Estimated by a model fitted to DFT

- tetragonal TiH2(101) deposited on tetragonal CuAu(110): ML-predicted r²SCAN+rVV10 interfacial work of separation 2.15 J m⁻²
- cubic CoSi(100) deposited on cubic YNiBi(100): ML-predicted r²SCAN+rVV10 (remark: this method failed a lab check: work of separation) interfacial work of separation 2.81 J m⁻²
- Pnma Pt3Ge2(001) on P6/mmm LaCu2(10-10): ML-predicted r²SCAN+rVV10 interfacial work of separation 2.69 J m⁻²
- tetragonal CsAgO(100) deposited on tetragonal BaTe2(101): ML-predicted r²SCAN+rVV10 interfacial work of separation 0.62 J m⁻²
- cubic TaN(100) deposited on hexagonal MnSb(10-10): ML-predicted r²SCAN+rVV10 interfacial work of separation 1.18 J m⁻²
- cubic AuZn(100) deposited on cubic DyH2(111): ML-predicted r²SCAN+rVV10 interfacial work of separation 2.29 J m⁻²
- Co(0001) on PtSi(210) (MnP structure): ML-predicted r²SCAN+rVV10 (remark: this method has passed no lab check, and failed one on pairs that react) interfacial work of separation 2.89 J m⁻²
- cubic LuNiSb(110) deposited on monoclinic As2Se3(010): ML-predicted r²SCAN+rVV10 interfacial work of separation 1.29 J m⁻²
- orthorhombic CuTe(001) deposited on rhombohedral MgCN2(11-20): ML-predicted r²SCAN+rVV10 (remark: this method failed a lab check: work of separation) interfacial work of separation 0.27 J m⁻²
- cubic Mo(110) deposited on trigonal Sc2C(10-10): ML-predicted r²SCAN+rVV10 interfacial work of separation 2.89 J m⁻²
- Pmn21 AgCd2GaS4(100) on P42/mnm CoF2(100): ML-predicted r²SCAN+rVV10 interfacial work of separation 0.57 J m⁻²
- orthorhombic HfTe5(010) deposited on rhombohedral YOF(01-12): ML-predicted r²SCAN+rVV10 (remark: this method failed a lab check: work of separation) interfacial work of separation 0.27 J m⁻²
- cubic VTc(110) deposited on trigonal Ag2F(10-10): ML-predicted r²SCAN+rVV10 interfacial work of separation 2.73 J m⁻²
- hexagonal Hf5Al3N(10-10) deposited on orthorhombic YSi(010): ML-predicted r²SCAN+rVV10 interfacial work of separation 1.94 J m⁻²
- cubic Mo(110) deposited on cubic ZnTe(110): ML-predicted r²SCAN+rVV10 (remark: this method failed a lab check: work of separation) interfacial work of separation 1.99 J m⁻²
- Ce(111) bonded to CaSnO3(001): ML-predicted r²SCAN+rVV10 (remark: this method failed a lab check: a work of adhesion's change between two substrates) interfacial work of separation 3.75 J m⁻²
- P4/mmm FePd(001) on Fm-3m Ag(100): ML-predicted r²SCAN+rVV10 interfacial work of separation 2.97 J m⁻²
- Fd-3m ScNi2(100) on F-43m CdTe(110): ML-predicted r²SCAN+rVV10 (remark: this method failed a lab check: work of separation) interfacial work of separation 1.78 J m⁻²
- Pm-3m ZrRh3(110) on Pm-3n Mo3Ga(110): ML-predicted r²SCAN+rVV10 interfacial work of separation 5.61 J m⁻²
- cubic ScPd3(111) deposited on monoclinic MoTe2(001): ML-predicted r²SCAN+rVV10 interfacial work of separation 1.45 J m⁻²
- TiSi2(001) [Fddd] deposited on cubic Co2MnSi(110): ML-predicted r²SCAN+rVV10 interfacial work of separation 3.92 J m⁻²
- Pb(111) on V-ended SrVO3(001) (cubic perovskite structure): ML-predicted r²SCAN+rVV10 (remark: this method has passed no lab check, and failed one on pairs that react) interfacial work of separation 0.66 J m⁻²
- tetragonal CuAl2(211) deposited on cubic ScS(100): ML-predicted r²SCAN+rVV10 interfacial work of separation 1.37 J m⁻²
- tetragonal Pd4Se(100) deposited on cubic VIr3(110): ML-predicted r²SCAN+rVV10 interfacial work of separation 4.46 J m⁻²
- cubic Pb(100) deposited on hexagonal BaNiO3(11-20): ML-predicted r²SCAN+rVV10 (remark: this method failed a lab check: work of separation) interfacial work of separation 0.99 J m⁻²
- cubic Au(100) deposited on trigonal Ge2As2Te5(0001): ML-predicted r²SCAN+rVV10 (remark: this method failed a lab check: work of separation) interfacial work of separation 1.11 J m⁻²
- I4/mcm CuAl2(110) on P63/mmc AuSn(10-11): ML-predicted r²SCAN+rVV10 interfacial work of separation 1.85 J m⁻²
- P63/mmc MnBi(10-10) on P4/mmm FePt(101): ML-predicted r²SCAN+rVV10 interfacial work of separation 2.19 J m⁻²
- orthorhombic ZrTe5(010) deposited on triclinic Bi4O7(010): ML-predicted r²SCAN+rVV10 (remark: this method failed a lab check: work of separation) interfacial work of separation 0.24 J m⁻²
- cubic NiAl(110) deposited on orthorhombic TiB(001): ML-predicted r²SCAN+rVV10 interfacial work of separation 3.53 J m⁻²
- tetragonal MnPd(001) deposited on cubic TmTl(100): ML-predicted r²SCAN+rVV10 interfacial work of separation 2.72 J m⁻²
- Pnma Cr3C(010) on P-3m1 Ta2C(10-10): ML-predicted r²SCAN+rVV10 interfacial work of separation 6.83 J m⁻²